Machine-learning estimates, not calculations

{"compound": "film of orthorhombic SrSnO3(010) on cubic GaP(110)", "method": "estimated r2SCAN+rVV10", "work of separation (WoS) [J m⁻²]": 1.17}
{"compound": "film of tetragonal GeO2(110) on rhombohedral CsGeI3(11-20)", "method": "estimated r2SCAN+rVV10", "work of separation (WoS) [J m⁻²]": 0.4}
{"compound": "film of cubic Si(111) on orthorhombic AgCuS(001)", "method": "estimated r2SCAN+rVV10", "work of separation (WoS) [J m⁻²]": 2.19}
{"compound": "film of kagome CoSn(0001) on hexagonal SrPd5(10-10)", "method": "estimated r2SCAN+rVV10", "work of separation (WoS) [J m⁻²]": 3.37}
{"compound": "film of hexagonal Zr(10-10) on orthorhombic Y3TaO7(110)", "method": "estimated r2SCAN+rVV10", "remark": "this method failed a lab check: work of separation", "work of separation (WoS) [J m⁻²]": 2.3}
{"compound": "R-3m RbLuO2(0001) on P4/nmm SnO(001)", "method": "estimated r2SCAN+rVV10", "work of separation (WoS) [J m⁻²]": 0.22}
{"compound": "film of trigonal CaMg2Sb2(0001) on trigonal SrMg2Sb2(0001)", "method": "estimated r2SCAN+rVV10", "work of separation (WoS) [J m⁻²]": 1.33}
{"compound": "film of rhombohedral Ba2PCl(0001) on trigonal MgCl2(0001)", "method": "estimated r2SCAN+rVV10", "work of separation (WoS) [J m⁻²]": 0.16}
{"compound": "film of hexagonal MnAs(10-10) on cubic TaIr3(110)", "method": "estimated r2SCAN+rVV10", "work of separation (WoS) [J m⁻²]": 3.74}
{"compound": "film of tetragonal WB(001) on rutile RuO2(110)", "method": "estimated r2SCAN+rVV10", "work of separation (WoS) [J m⁻²]": 2.6}
{"compound": "P63/mmc Hf3Al3C5(0001) on Fm-3m Pd(110)", "method": "estimated r2SCAN+rVV10", "work of separation (WoS) [J m⁻²]": 4.61}
{"compound": "P4/nmm CaHBr(001) on Fm-3m PbS(100)", "method": "estimated r2SCAN+rVV10", "work of separation (WoS) [J m⁻²]": 0.22}
{"compound": "Fd-3m Fe3O4(100) on Pa-3 RuSe2(100)", "method": "estimated r2SCAN+rVV10", "remark": "this method failed a lab check: work of separation", "work of separation (WoS) [J m⁻²]": 1.47}
{"compound": "film of cubic Pd16S7(110) on tetragonal HgCdTe2(100) [zincblende (110)]", "method": "estimated r2SCAN+rVV10", "remark": "this method failed a lab check: work of separation", "work of separation (WoS) [J m⁻²]": 1.56}
{"compound": "film of cubic Nb3Sn(110) on L10 MnPt(110)", "method": "estimated r2SCAN+rVV10", "work of separation (WoS) [J m⁻²]": 4.04}
{"compound": "film of tetragonal Nb5Ge3(110) on orthorhombic ZrSi(010)", "method": "estimated r2SCAN+rVV10", "work of separation (WoS) [J m⁻²]": 3.42}
{"compound": "P63/mcm Ti5Si3(10-10) on Fm-3m ZrN(100)", "method": "estimated r2SCAN+rVV10", "work of separation (WoS) [J m⁻²]": 2.61}
{"compound": "film of hexagonal NiAs(10-10) on cubic BeSe(100)", "method": "estimated r2SCAN+rVV10", "remark": "this method failed a lab check: work of separation", "work of separation (WoS) [J m⁻²]": 0.58}
{"compound": "film of cubic PdCu3(110) on hexagonal Pm(0001)", "method": "estimated r2SCAN+rVV10", "work of separation (WoS) [J m⁻²]": 3.35}
{"compound": "film of cubic RbF(100) on monoclinic ZrSe3(001)", "method": "estimated r2SCAN+rVV10", "work of separation (WoS) [J m⁻²]": 0.22}
{"compound": "film of hexagonal MoS2(0001) on cubic CdTe(111)B", "method": "estimated r2SCAN+rVV10", "work of separation (WoS) [J m⁻²]": 0.25}
{"compound": "film of hexagonal WC(11-20) on cubic CuBr(110)", "method": "estimated r2SCAN+rVV10", "remark": "this method failed a lab check: work of separation", "work of separation (WoS) [J m⁻²]": 1.69}
{"compound": "film of orthorhombic TiSi(001) on bcc W(110)", "method": "estimated r2SCAN+rVV10", "work of separation (WoS) [J m⁻²]": 3.98}
{"compound": "Pmmn Cu3Sn(001) on Fm-3m Pt(111)", "method": "estimated r2SCAN+rVV10", "work of separation (WoS) [J m⁻²]": 3.28}
{"compound": "film of orthorhombic CaTi2O4(001) on orthorhombic Cu2GeTe3(121)", "method": "estimated r2SCAN+rVV10", "work of separation (WoS) [J m⁻²]": 1.34}
{"compound": "C2/c Bi2Ti4O11(100) on Fm-3m BaO(100)", "method": "estimated r2SCAN+rVV10", "work of separation (WoS) [J m⁻²]": 0.76}
{"compound": "film of B2 TiTc(110) on hexagonal Ta2GaC(0001)", "method": "estimated r2SCAN+rVV10", "work of separation (WoS) [J m⁻²]": 5.64}
{"compound": "film of monoclinic MgV2O6(001) on antifluorite K2Te(110)", "method": "estimated r2SCAN+rVV10", "work of separation (WoS) [J m⁻²]": 0.39}
{"compound": "TaN-terminated TaN(0001) (ε-TaN structure) covered by V(110)", "method": "estimated r2SCAN+rVV10", "remark": "this method has passed no lab check, and failed one on pairs that react", "interfacial cleavage energy [J m⁻²]": 4.77}
{"compound": "Fd-3m LiGa(100) on I4/mmm BaO2(001)", "method": "estimated r2SCAN+rVV10", "remark": "this method failed a lab check: work of separation", "work of separation (WoS) [J m⁻²]": 1.49}
{"compound": "film of orthorhombic CuTe(001) on rutile RuO2(100)", "method": "estimated r2SCAN+rVV10", "work of separation (WoS) [J m⁻²]": 0.35}
{"compound": "Fd-3m SrPd2(111) on Fm-3m SrCl2(111)", "method": "estimated r2SCAN+rVV10", "remark": "this method failed a lab check: work of separation", "work of separation (WoS) [J m⁻²]": 0.51}